Neural-network predictions for materials that may not exist

Formula  Symmetry  Theory  Result
CrFe₄Co intermetallic  R3̄m  ML-DFT-r2SCAN  mean linear CTE at 300 K 10.7 10⁻⁶/K
Nb2CP  P63/mmc  ML-r2SCAN, quasi-harmonic to first order  average linear CTE at 300 K (r2SCAN) 6.1 10⁻⁶/K
Ba₅Hf₄TaN₁₀ (barium hafnium tantalum nitride)  P1  ML-r2SCAN, quasi-harmonic to first order  average linear CTE at 300 K (r2SCAN) 7.1 10⁻⁶/K
Li₂SrSiO₄ (lithium strontium orthosilicate)  Ama2  ML-r2SCAN, quasi-harmonic to first order  average linear CTE at 300 K (r2SCAN) 13.3 10⁻⁶/K
Mo₁₉N₂₇ (molybdenum nitride)  P31m  ML-DFT-r2SCAN  mean linear CTE at 300 K 4.9 10⁻⁶/K
Y₂FeC₄ (yttrium iron carbide)  Ibam  ML-DFT-r2SCAN  mean linear CTE at 300 K 7.0 10⁻⁶/K
Hf₂Ti₃ZnB₈ (hafnium titanium zinc boride)  C2  ML-r2SCAN, quasi-harmonic to first order  average linear CTE at 300 K (r2SCAN) 6.3 10⁻⁶/K
ZnCuO₂ (zinc copper oxide)  Cmcm  ML-DFT-r2SCAN  mean linear CTE at 300 K 7.0 10⁻⁶/K
TiNiRhIr intermetallic  I4₁/amd  ML-r2SCAN, quasi-harmonic to first order  average linear CTE at 300 K (r2SCAN) 8.5 10⁻⁶/K
CsK₂Ni₉Bi₄ intermetallic  P4/mmm  ML-r2SCAN+rVV10, quasi-harmonic to first order  average linear CTE at 300 K (r2SCAN) 20.1 10⁻⁶/K
Sc₂Fe₄O₉ (scandium iron oxide)  P3̄c1  ML-r2SCAN, quasi-harmonic to first order  average linear CTE at 300 K (r2SCAN) 7.4 10⁻⁶/K
Ti₉Mn₃Ga₄ intermetallic  Pm3̄m  ML-DFT-r2SCAN  mean linear CTE at 300 K 9.4 10⁻⁶/K
Na₃Ca₃Be₂P₇ (sodium calcium beryllium phosphide)  P1  ML-r2SCAN, quasi-harmonic to first order  average linear CTE at 300 K (r2SCAN) 16.7 10⁻⁶/K
Nb6Fe7Ir3Pt  P3m1  ML-r2SCAN, quasi-harmonic to first order  average linear CTE at 300 K (r2SCAN) 7.4 10⁻⁶/K
TlRhSe₂ (thallium rhodium selenide)  R3̄m  ML-r2SCAN+rVV10, quasi-harmonic to first order  average linear CTE at 300 K (r2SCAN) 13.5 10⁻⁶/K
ScIrGa3  Pm-3m  ML-DFT-r2SCAN  mean linear CTE at 300 K 11.6 10⁻⁶/K